# Approximate values from a learned model for materials that may not exist (not calculations)

Within ML-r²SCAN+U shifted to the HSE06 gap, LaIn15O32 (space group R-3m) is found to have a refractive index in the long-wavelength limit of 1.99. C7H8ClBiOZn (space group P212121, No. 19) was studied in ML-r²SCAN+rVV10 shifted to the HSE06 gap, where its refractive index in the long-wavelength limit equals 1.87. Within ML-r²SCAN shifted to the HSE06 gap, ZnRh2Se4 (space group Fd-3m, No. 227) is found to have a refractive index in the long-wavelength limit of 3.58. CuP3O9 (space group Cc, No. 9) was studied in ML-r²SCAN shifted to the HSE06 gap, where its refractive index in the long-wavelength limit equals 1.95. Within ML-r²SCAN+rVV10 shifted to the HSE06 gap, Fr2NaLaI6 (space group Fm-3m) is found to have a refractive index in the long-wavelength limit of 1.88. Ac3H3Cl4F2 (space group P1, No. 1) was studied in ML-r²SCAN shifted to the HSE06 gap, where its refractive index in the long-wavelength limit equals 1.85. Tl3TaPo3Te (space group R3m, No. 160) was studied in ML-r²SCAN+rVV10 shifted to the HSE06 gap, where its refractive index in the long-wavelength limit equals 3.51. Fr2NaLi4As3O11 (space group P2/m, No. 10) was studied in ML-r²SCAN+rVV10 shifted to the HSE06 gap, where its refractive index in the long-wavelength limit equals 1.66. Within ML-r²SCAN+U shifted to the HSE06 gap, MnBO3 (space group P-1, No. 2) is found to have a refractive index in the long-wavelength limit of 2.16. Within ML-r²SCAN shifted to the HSE06 gap, Rh2(HPO3)3 (space group P63/m, No. 176) is found to have a refractive index in the long-wavelength limit of 1.82. Sr6Sn2PF (space group Fm-3m) was studied in ML-r²SCAN+rVV10 shifted to the HSE06 gap, where its refractive index in the long-wavelength limit equals 3.81. LiTlSb2Se2S2 (space group R3m, No. 160) was studied in ML-r²SCAN shifted to the HSE06 gap, where its refractive index in the long-wavelength limit equals 3.69. Within ML-r²SCAN+rVV10 shifted to the HSE06 gap, AgMoCl6 (space group C2/m, No. 12) is found to have a refractive index in the long-wavelength limit of 2.64. Within ML-r²SCAN shifted to the HSE06 gap, InPS4 (space group Imma, No. 74) is found to have a refractive index in the long-wavelength limit of 2.36. C4H20NiN4O18V6 (space group P-1, No. 2) was studied in ML-r²SCAN+U+rVV10 shifted to the HSE06 gap, where its refractive index in the long-wavelength limit equals 1.94. Within ML-r²SCAN+rVV10 shifted to the HSE06 gap, NaTlTcI6 (space group P-31c, No. 163) is found to have a refractive index in the long-wavelength limit of 2.50. Within ML-r²SCAN+rVV10 shifted to the HSE06 gap, C6H9In3Te5 (space group P-1, No. 2) is found to have a refractive index in the long-wavelength limit of 2.48. Within ML-r²SCAN+U shifted to the HSE06 gap, Ba2SrMo2N6 (space group I4/mmm, No. 139) is found to have a refractive index in the long-wavelength limit of 2.85. DyMn(TeO3)2Br (space group P21/c, No. 14) was studied in ML-r²SCAN shifted to the HSE06 gap, where its refractive index in the long-wavelength limit equals 1.99. Ca2BiH (space group P4/nmm) was studied in ML-r²SCAN shifted to the HSE06 gap, where its refractive index in the long-wavelength limit equals 3.03. K2NbCoCu9O11 (space group Aea2, No. 41) was studied in ML-r²SCAN+U shifted to the HSE06 gap, where its refractive index in the long-wavelength limit equals 2.16. Within ML-r²SCAN shifted to the HSE06 gap + SOC, K2Tl2PbCl6 (space group C2/m) is found to have a refractive index in the long-wavelength limit of 1.88. Within ML-r²SCAN shifted to the HSE06 gap, CuMgF4 (space group I4/mcm) is found to have a refractive index in the long-wavelength limit of 1.485. KCuMgS2 (space group P2/c, No. 13) was studied in ML-r²SCAN+rVV10 shifted to the HSE06 gap, where its refractive index in the long-wavelength limit equals 2.01.